Predictions of a model fitted to DFT for real and hypothetical materials (not first-principles results)

We ran ML-r²SCAN on the (041) surface plane of Mg4 Pb1 Sr3 (Cmcm, orthorhombic) and found that its electron work function is 2.8 eV.
When the (101) surface plane of O1 P1 Y2 (Pmmn, orthorhombic) is calculated with ML-r²SCAN, the electron work function is 3.1 eV.
When the (112) surface of B3Co (P4/mmm) is calculated with ML-r²SCAN, the electron work function is 5.0 eV.
When the (110) surface plane of Ca1 Tl3 (Pm-3m, cubic) is calculated with ML-r²SCAN, the electron work function is 3.6 eV.
When the (31-42) surface plane of N13 Y12 (R-3, rhombohedral) is calculated with ML-PBEsol, the electron work function is 3.7 eV.
We ran ML-r²SCAN on the (132) surface plane of Ge1 Si2 Ta3 Zr3 (Cmcm, orthorhombic) and found that its electron work function is 4.0 eV.
When the (103) surface plane of As8 In1 Ni3 S4 (I-4m2, tetragonal) is calculated with ML-r2SCAN+rVV10, the electron work function is 5.0 eV.
We ran ML-r²SCAN on the (21-30) surface plane of As3 Ru1 Ti2 (P63/mmc, hexagonal) and found that its electron work function is 4.5 eV.
When the (01-13) surface of Zr3Mn8Zn (P3m1) is calculated with ML-r²SCAN, the electron work function is 3.8 eV.
When the (310) surface of Y5SiS4 (I4/m) is calculated with ML-r²SCAN, the electron work function is 2.6 eV.
We ran ML-r2SCAN+rVV10 on the (001) surface of CaNi2Sn2 (P4/nmm) and found that its electron work function is 3.0 eV.
When the (001) surface plane of Bi1 Er2 O2 (I4/mmm, tetragonal) is calculated with ML-PBEsol, the electron work function is 5.3 eV.